Machine-learning estimates, not calculations

[surrogate HSE] monoclinic hafnium oxide, (Sc(Hf) + P(Hf)) complex (remark: shallow levels aren't counted): transition level below conduction band (+1/0) = 5.1 eV
[surrogate HSE] 4H-silicon carbide, (Si(C) + Se(C)) complex: binding energy (positive if they attract) (between neutral defects) = -0.02 eV